Rough figures, taken from calculations and perturbed at random

According to approximate DFT-HSE06, the As–Al complex (As_Si–Al_Si) in low quartz (SiO2) has a transition level above valence band (+1/0) of 0.61 eV.

According to approximate DFT-HSE06, the H–vacancy complex (H_i–V_O) in α-Al2O3 (space group R-3c) (remark: the atom fills the vacancy) has a transition level above valence band (+3/+1) of 2.26 eV.

At the approximate DFT-HSE06 level, the F–B complex (F_O–B_Si) in zircon-type HfSiO4 shows a transition level above valence band (+1/0) of 0.03 eV.

According to approximate DFT-HSE06, the P–C complex (P_N–C_N) in GaN has a transition level above valence band (+3/+1) of 0.56 eV.

At the approximate DFT-HSE06 level, the Ga–F complex (Ga_Hf–F_O) in ZrHfO4 (space group Pc) (ordered alloy structure) shows a transition level above valence band (+1/0) of 0.25 eV.

According to approximate DFT-HSE06, the Sr–Cl complex (Sr_Zr–Cl_O) in monoclinic ZrO2 (space group P21/c) (remark: Cl_O–Sr_Zr(+1) has rearranged away from the named sites; the host may rearrange around Cl_O–Sr_Zr(+1)) has a transition level above valence band (+1/-1) of 1.44 eV.